Machine-learning estimates, not calculations

[estimated HSE06] α-Al2O3 (R-3c), Fe on Al's site next to interstitial Cl: association energy for Fe_{Al}^- + Cl_{i}^0 -> (Fe_{Al}–Cl_{i})^- (> 0 is attractive) = 0.95 eV
[ML-predicted HSE06] polar orthorhombic HfO2 (Pca21), Li-Sc pair (Li_{Hf}–Sc_{Hf}): association energy for neutral defects (> 0 is attractive) = 0.96 eV
[ML-estimated HSE06] cubic ZnTe, In-In pair (In_{Zn}–In_{Zn}): association energy for In_{Zn}^+ + In_{Zn}^+ -> (In_{Zn}–In_{Zn})^2+ (> 0 is attractive) = -0.23 eV
[estimated HSE06] zinc blende GaSb, Be-P pair (Be_{Ga}–P_{Ga}) (remark: shallow levels aren't counted): (+/−) thermodynamic transition level above the valence band edge = 0.59 eV
[ML-estimated HSE06] B1 N1 (F-43m), Sr-Be pair (Sr_{B}–Be_{i}): association energy for neutral defects (> 0 is attractive) = 4.58 eV
[ML-HSE06] quartz (SiO2) (P3221), Ge-P pair (Ge_{Si}–P_{O}): association energy for Ge_{Si}^0 + P_{O}^3+ + h⁺ -> (Ge_{Si}–P_{O})^4+ (> 0 is attractive) = 2.19 eV
[surrogate HSE06] α-quartz GeO2, Na-Y pair (Na_{Ge}–Y_{Ge}): association energy for n-type limit, E_F = E_c (> 0 is attractive) = -2.57 eV
[ML-predicted HSE06] diamond-cubic Ge (Fd-3m), B-Cr pair (B_{Ge}–Cr_{i}): association energy for neutral defects (> 0 is attractive) = 1.15 eV
[estimated HSE06] diamond cubic Si (Fd-3m), Pd-Pt pair (Pd_{Si}–Pt_{Si}): association energy for Pd_{Si}^+ + Pt_{Si}^+ -> (Pd_{Si}–Pt_{Si})^2+ (> 0 is attractive) = 0.8 eV
[ML-predicted HSE06] sphalerite ZnSe, Be-Cr pair (Be_{i}–Cr_{i}) (remark: shallow levels aren't counted): (3+/2+) thermodynamic transition level above the valence band edge = 0.62 eV
[surrogate HSE06] β-Si3N4 (P63/m), Hf on Si's site next to Sr on Si's site: association energy for neutral defects (> 0 is attractive) = 0.68 eV
[ML-estimated HSE06] ordered Hf0.5Zr0.5O2 (Pc), Se-W pair (Se_{O}–W_{Zr}), ordered alloy (remark: shallow levels aren't counted): (3−/4−) thermodynamic transition level above the valence band edge = 5.38 eV
[ML-estimated HSE06] zinc-blende GaAs (F-43m), S on As's site next to interstitial Na: association energy for S_{As}^+ + Na_{i}^+ + 2 e⁻ -> (S_{As}–Na_{i})^0 (> 0 is attractive) = 0.04 eV
[estimated HSE06] zinc blende InP (F-43m), Ga-Ta pair (Ga_{In}–Ta_{In}): association energy for neutral defects (> 0 is attractive) = 0 eV
[ML-HSE06] zinc-blende AlAs (F-43m), Ni on Al's site next to a vacancy of As (remark: shallow levels aren't counted): (2+/0) thermodynamic transition level above the valence band edge = 0.56 eV
[surrogate HSE06] cuprite (Cu2O), Hf-Te pair (Hf_{Cu}–Te_{O}) (remark: shallow levels aren't counted): (+/0) thermodynamic transition level above the valence band edge = 1.65 eV
[estimated r2SCAN] Ca1 F2 (Fm-3m), Cr diffusing interstitially, fluorite-type, q = +3: migration barrier = 2.39 eV
[ML-predicted HSE06] 3C-SiC (F-43m), S-K pair (S_{C}–K_{i}): association energy for S_{C}^2+ + K_{i}^+ + 2 e⁻ -> (S_{C}–K_{i})^+ (> 0 is attractive) = -0.42 eV
[ML-HSE06] zinc-blende SiGe (F-43m), interstitial Be next to interstitial Cu, an ordered alloy: association energy for n-type limit, E_F = E_c (> 0 is attractive) = 0.58 eV
[surrogate HSE06] MgO (Fm-3m), C on O's site next to a vacancy of Mg: association energy for E_F = E_v + E_g/2 (> 0 is attractive) = 1.46 eV
[ML-predicted HSE06] ZrO2 (P42/nmc), Ge migration by the vacancy mechanism, tetragonal, on Zr's site, paired with a vacancy of Zr, charge -4: migration barrier = 3 eV
[ML-HSE06] cubic BAs, Be-W pair (Be_{B}–W_{B}): association energy for Be_{B}^- + W_{B}^0 -> (Be_{B}–W_{B})^- (> 0 is attractive) = 0.18 eV
[estimated HSE06] wurtzite ZnO (P63mc), Be on Zn's site next to interstitial N: association energy for neutral defects (> 0 is attractive) = 0.71 eV
[surrogate r2SCAN] In2O3 (Ia-3), Se migration by the interstitial mechanism, bixbyite, charge 0: migration barrier = 1.19 eV